Machine-learned estimates follow: all values approximate what the named method would give, and none is a calculation or measurement. Some random noise has been added.

If you need the work of separation for Pt (111) on YOF (0001) with S at 0.62 monolayer coverage between them (remark: not checked against measurements), estimated r²SCAN gives 0.05 J/m².
Applied to the Sb (0001)/LaOBr (001) junction incorporating 7.3 atoms of O per square nanometre (remark: this method failed a lab check: a work of adhesion's change between two substrates), estimated r2SCAN+rVV10 gives the interfacial work of separation (both surfaces relaxed, impurity retained by the one that binds it more strongly) as 0.3 J/m².
Q: What is the estimated r2SCAN+rVV10 impurity-modified work of separation for Au (001) on V-terminated VB$_{2}$ (0001) with F at a coverage of 0.36 ML where the two meet (remark: this method has passed no lab check, and failed one on pairs that react)? A: 2.1 J/m².
The estimated r²SCAN prediction for the relaxed work of separation (impurity left on the energetically preferred surface) of an interface holding N at 0.92 monolayer coverage between W (110) and IrO$_{2}$ (100) (remark: not checked against measurements) is 2.6 J/m².
The relaxed film-substrate work of separation for the Cr (110)-on-La$_{2}$O$_{3}$ (0001) interface carrying B at a coverage of 1/4 ML (remark: this method failed a lab check: a work of adhesion's change between two substrates), according to estimated r2SCAN+rVV10, is 1.85 J/m².
What does estimated r²SCAN give for the relaxed work of separation (cost per unit area of detaching the film, with the impurity on the more favourable face) of Na (110) on TaN-terminated ε-TaN-structured TaN (0001) with 7.5 S atoms per square nanometre where the two meet (remark: not checked against measurements)? 1.80 J/m².
Q: What is the estimated r2SCAN+rVV10 relaxed film-substrate work of separation for Sb (0001) deposited over H at a dose of 5.5e14 cm^-2 on TiSi (210) (remark: this method has passed no lab check, and failed one on pairs that react)? A: 0.9 J/m².
